Estimated by a model fitted to DFT

[surrogate HSE06] wurtzite ZnO, I_{O}–As_{Zn} complex: Eb for Fermi energy at the valence band edge (energy released on pairing) = -1.66 eV
[ML-HSE06] diamond cubic Si (Fd-3m), Zn_{Si}–Al_{Si} complex: Eb for Al_{Si}^{-} + Zn_{Si}^{+} ⇌ (Al_{Si}–Zn_{Si})^{0} (energy released on pairing) = 1.16 eV
[surrogate HSE06] monoclinic ordered Hf0.5Zr0.5O2 (Pc), La_{Zr}–Be_{Hf} complex, an ordered alloy: Eb for Be_{Hf}^{+} + La_{Zr}^{0} ⇌ (Be_{Hf}–La_{Zr})^{+} (energy released on pairing) = 1.68 eV
[ML-predicted HSE06] wurtzite GaN (P63mc), Li on Ga's site next to interstitial Cl (remark: shallow levels aren't counted): trap level Et − Ev (+/0) = 0.47 eV
[surrogate HSE06] 4H-SiC, Ni_{i}–Ti_{Si} complex: Eb for Ti_{Si}^{0} + Ni_{i}^{-} ⇌ (Ti_{Si}–Ni_{i})^{-} (energy released on pairing) = 0.8 eV
[ML-estimated HSE06] alpha-CaF2, Na_{Ca}–Ba_{Ca} complex (remark: shallow levels aren't counted): trap level Et − Ev (0/-) = 1.51 eV
[surrogate r2SCAN] cubic BAs (F-43m), diffusion of the Ni_{B}-V_{B} complex, zinc-blende, neutral charge state: migration barrier = 3.25 eV
[surrogate HSE06] monoclinic ZrO2, N_{i}–Fe_{Zr} complex (remark: shallow levels aren't counted): trap level Et − Ev (2+/+) = 1.13 eV
[ML-predicted HSE06] wurtzite BeO (P63mc), La on Be's site next to a vacancy of Be: Eb for Fermi energy at the valence band edge (energy released on pairing) = 1.24 eV
[surrogate HSE06] SnO (P4/nmm), Pt migration by the interstitial mechanism, tetragonal, charge +1: migration barrier = 0.82 eV
[ML-HSE06] 2H-MoS2, Te_{S}–Cl_{S} complex (remark: shallow levels aren't counted): trap level Et − Ev (+/0) = 0.93 eV
[ML-HSE06] α-quartz SiO2 (P3_221), Sn_{Si}–Cd_{Si} complex: Eb for Fermi energy at the conduction band edge (energy released on pairing) = -1.59 eV
[ML-HSE06] CuAu-type In0.5Ga0.5As, F_{i}–Nb_{Ga} complex, an ordered alloy: Eb for Nb_{Ga}^{2+} + F_{i}^{-} ⇌ (Nb_{Ga}–F_{i})^{+} (energy released on pairing) = 0.85 eV
[ML-predicted HSE06] HfO2 (Pca21), In migration by the interstitial mechanism, polar orthorhombic, charge +1: migration barrier = 1.65 eV
[estimated HSE06] rhombohedral perovskite LaAlO3, Si_{La}–In_{La} complex (remark: shallow levels aren't counted): trap level Et − Ev (2+/+) = 0.25 eV
[ML-estimated HSE06] Al2O3 (C2/m), Ag migration by the interstitial mechanism, θ-phase, charge +2: migration barrier = 0.48 eV